Machine-learning estimates, not calculations

ML-predicted r2SCAN+rVV10 gives the V3B2 (110)/PtCoO2 (0001) interface a work of separation of 7.07 J/m².
ML-predicted r2SCAN+rVV10 gives the Ag2F (10-10)/CrN (100) interface (remark: this method failed a lab check: work of separation) a work of separation of 2.32 J/m².
ML-predicted r2SCAN+rVV10 predicts that Sb(0001) on LiCl(110) (rock salt structure) (remark: this method failed a lab check: a work of adhesion's change between two substrates) has a work of separation of 0.24 J/m².
ML-predicted r2SCAN+rVV10 gives the Dy2O2Te (103)/SrF2 (110) interface a work of separation of 0.77 J/m².
ML-predicted r2SCAN+rVV10 gives C2/m CoGe(100) on P63/mmc Os(0001) a work of separation of 4 J/m².
ML-predicted r2SCAN+rVV10 predicts that the bcc W (110)/TiRu (111) interface has a work of separation of 4.96 J/m².
ML-predicted r2SCAN+rVV10 gives the TbAs (100)/Ba2ZnN2 (101) interface (remark: this method failed a lab check: work of separation) a work of separation of 0.78 J/m².
ML-predicted r2SCAN+rVV10 predicts that the K2PtCl6 (100)/Ba2ZrS4 (001) interface has a work of separation of 0.31 J/m².
ML-predicted r2SCAN+rVV10 predicts that the Cu (111)/Pt5Se4 (001) interface has a work of separation of 1.93 J/m².
ML-predicted r2SCAN+rVV10 predicts that the YGa2 (0001)/Ti2InN (0001) interface has a work of separation of 3.92 J/m².
ML-predicted r2SCAN+rVV10 predicts that the Er (0001)/Hf2N2S (0001) interface (remark: this method failed a lab check: work of separation) has a work of separation of 3.4 J/m².
ML-predicted r2SCAN+rVV10 predicts that the TiSi (001)/NbP (101) interface has a work of separation of 2.83 J/m².
ML-predicted r2SCAN+rVV10 predicts that the TiSi (210)/Fe2B (101) interface has a work of separation of 3.55 J/m².
ML-predicted r2SCAN+rVV10 predicts that the interface between Be (0001) and RhSi (110) (FeSi type) (remark: this method has passed no lab check, and failed one on pairs that react) has a work of separation of 2.58 J/m².
ML-predicted r2SCAN+rVV10 predicts that the interface between Pt3Sn (111) and BiOCl (001) (matlockite type) (remark: this method failed a lab check: a work of adhesion's change between two substrates) has a work of separation of 0.37 J/m².
ML-predicted r2SCAN+rVV10 gives the interface between Zn (0001) and Ti-ended Ti2SnC (0001) (211 MAX type) (remark: this method has passed no lab check, and failed one on pairs that react) a work of separation of 3.3 J/m².
ML-predicted r2SCAN+rVV10 gives La(111) on TiSi-ended Ti5Si3(0001) (Mn5Si3 structure) (remark: this method has passed no lab check, and failed one on pairs that react) a work of separation of 2.59 J/m².
ML-predicted r2SCAN+rVV10 gives the CaMg2N2 (10-11)/BaMgF4 (010) interface a work of separation of 0.58 J/m².
ML-predicted r2SCAN+rVV10 gives Fm-3m Ir2P(100) on P42/mnm MoO2(100) a work of separation of 2.16 J/m².
ML-predicted r2SCAN+rVV10 gives F-43m CdS(111)A on F-43m InP(111)A a work of separation of 1.02 J/m².
ML-predicted r2SCAN+rVV10 predicts that the CaGeN2 (100)/MgI2 (0001) interface has a work of separation of 0.31 J/m².
ML-predicted r2SCAN+rVV10 predicts that the TaO2 (110)/CaF2 (110) interface (remark: this method failed a lab check: work of separation) has a work of separation of 1.31 J/m².
ML-predicted r2SCAN+rVV10 gives the PdGe (011)/Sn (110) interface a work of separation of 1.46 J/m².
ML-predicted r2SCAN+rVV10 gives the hexagonal ZnS (0001)A/Y3TaO7 (110) interface a work of separation of 1.11 J/m².
ML-predicted r2SCAN+rVV10 gives the Ti3AlN (110)/Sn (100) interface a work of separation of 3.15 J/m².
ML-predicted r2SCAN+rVV10 gives P3121 GeO2(10-10) on Fm-3m NaCl(110) a work of separation of 1.1 J/m².
ML-predicted r2SCAN+rVV10 predicts that the Be (0001)/Ni3Sn4 (001) interface has a work of separation of 2.18 J/m².
ML-predicted r2SCAN+rVV10 gives the Li (100)/CoB (210) interface a work of separation of 2.45 J/m².
ML-predicted r2SCAN+rVV10 predicts that the ScGe2 (010)/Si (100) interface (remark: this method failed a lab check: work of separation) has a work of separation of 2.91 J/m².
ML-predicted r2SCAN+rVV10 predicts that C2/m Nb2Se(100) on Pm-3m TiTc(110) has a work of separation of 3 J/m².
ML-predicted r2SCAN+rVV10 predicts that I41/amd Mo2N(100) on Cmcm NiB(110) has a work of separation of 3.38 J/m².
ML-predicted r2SCAN+rVV10 gives the Ir2P (110)/InS (010) interface (remark: this method failed a lab check: work of separation) a work of separation of 1.79 J/m².